According to ML-r2SCAN, amorphous 45La2O3·30Al2O3·25Ga2O3 (remark: a learned potential made the glass) has an energy of formation of -3.17 eV atom⁻¹. At the ML-r²SCAN+rVV10 level, ZrVRhPbS6 (space group Cmcm) shows an incompressibility of 58 GPa.